These calculated values have been blurred a little, so none is exact

1. wurtzite ZnO, Fe on interstitial sites [+2], unpaired electrons: 4: approximate r2SCAN rate-limiting migration barrier (within the (0 0 1) plane) 0.25 eV
2. Ta, Zn(Ta) diffusing via V(Ta), bcc: approximate r2SCAN migration energy (in all three dimensions) 1.05 eV
3. La2O3 in P-3m1, +2 state of interstitially diffusing Mo, hexagonal: approximate r2SCAN (remark: The lowest form's or the saddle's largest moves, in the smaller cell and then in HSE06, add up to over 0.8 Å, so HSE06's value is less sure; If the spin changes on the way, to 2 unpaired electrons, the barrier in r2SCAN could be as low as 2.43 eV; If the spin changes on the way, to 2 unpaired electrons, the barrier in HSE06 could be as low as 2.43 eV) kinetic barrier to long-range diffusion (within the (0 0 1) plane) 2.59 eV
4. Ir in Fm-3m, In hopping via vacancies, fcc, on Ir's site, paired with a vacancy of Ir: approximate r2SCAN hopping barrier for long-range diffusion (in all three dimensions) 2.74 eV
5. β-Si3N4, Ta interstitial [+2], unpaired electrons: 3: approximate r2SCAN kinetic barrier to long-range diffusion (along [0 0 1]) 1.79 eV
6. BeO in P63mc, Pd migration by the interstitial mechanism, wurtzite, charge +2: approximate r2SCAN migration barrier (in all three dimensions) 1.27 eV
7. ZnSe, Mn_i in the +1 charge state, zinc-blende, unpaired electrons: 4: approximate r2SCAN migration barrier (in all three dimensions) 0.39 eV
8. InGaZnO4 in P2/m, interstitial Cr atoms with charge +3, ordered crystalline, unpaired electrons: 3: approximate r2SCAN (remark: r2SCAN's barrier changed by +0.41 eV from the smaller supercell to the larger, so it may not be converged in the cell's size) long-range migration barrier (along [0 1 0]) 1.35 eV
9. Y2O3 in Ia-3, interstitial Na diffusion, bixbyite, charge +1: approximate r2SCAN activation energy for migration (in all three dimensions) 1.17 eV
10. α-Al2O3, La on the Al site paired with a Al vacancy, q = -3: approximate r2SCAN (remark: The lowest form has the vacancy as far from the guest as the definition allows, so they may repel, and be kept together only by the definition) migration enthalpy (in all three dimensions) 2.15 eV
11. zinc-blende GaAs, Br_int^+1: approximate r2SCAN diffusion barrier (in all three dimensions) 1.1 eV
12. Ge in Fd-3m, interstitial Sn atom in charge state 0, diamond-cubic: approximate r2SCAN (remark: The lowest form's or the saddle's largest moves, in the smaller cell and then in HSE06, add up to over 0.8 Å, so HSE06's value is less sure) energy barrier for diffusion (excluding formation) (in all three dimensions) 0.76 eV